Ba3MoOSe4 in C2/m by ML-DFT-r2SCAN → formation enthalpy -1.97 eV atom⁻¹
BeSiN2(100) on a rhombohedral Al2O3(0001) substrate by ML-r2SCAN+rVV10 with HSE06 band edges → valence band step from Al2O3 to BeSiN2 1.68 eV
monoclinic Sn3Ra5K10Ge2Te20 in Cm, monoclinic, (11-1) slab, from the bulk band edges by ML-DFT-HSE06 → ionization potential (IP) 4.65 eV
amorphous Al72Si25La3 oxide by ML-r2SCAN+rVV10 (remark: a learned potential made the glass) → volumetric mass density 3.07 g/cm³
tetragonal YSi2(001) deposited on cubic ZnS(100) by ML-r2SCAN+rVV10 with HSE06 band edges (remark: this method failed a lab check) → n-type Schottky barrier height 1.72 eV
trigonal CoMn3Tm6Po4Te15 in P-3m1, trigonal by ML-DFT-r2SCAN → formation enthalpy -0.98 eV atom⁻¹
F-43m SiC(110) on P-3m1 SnSe2(0001), fit 2 by ML-r2SCAN+rVV10 with HSE06 band edges → valence band step from SnSe2 to SiC -0.51 eV
benitoite-type BaSi4O9, phosphorus on the silicon site, at the chemical potential limit most favorable to the defect by ML-r2SCAN with HSE06 band edges (remark: further charges may be stable) → energy of defect formation with the Fermi level at the gap centre 0.73 eV
rhombohedral GaZnPTe in R3m, rhombohedral by ML-HSEsol (remark: without LO-TO splitting) → top zone-centre optical mode 353 cm-1
monoclinic BeNa2Cl4 in P2_1/c, monoclinic by ML-DFT-HSE06 → high-frequency dielectric constant 2.53
a-Ta-Y-Si-O (cation ratio Ta:Y:Si = 54:26:20) by ML-r2SCAN+rVV10 (remark: a learned potential made the glass) → formation energy E_f -3.23 eV atom⁻¹
Mo(110) on Si3N4(10−10) (β-silicon nitride structure) by ML-r2SCAN+rVV10 (remark: this method failed a lab check) → interface separation energy 3.38 J/m2